Estimates, from a fitted model

Columns: ML-estimated average atomic volume [Å³]; ML-estimated coefficient of thermal conductivity [W/(m K)]
KScSe2 is 25.8 2.75
AgSmTe2 is 29.4 0.86
AlSrBO4 is 13.39 2.86
NiMnNd4Sr is 30.7 0.72
trigonal Ti3KSi2As6O25 (No. 163) is 13.67 2.75
K2HfGe3H2O10 is 13.94 1.80
Fe8Gd7SrCl24 is 23.5 1.02
TlH4O2F3 is 10.21 1.26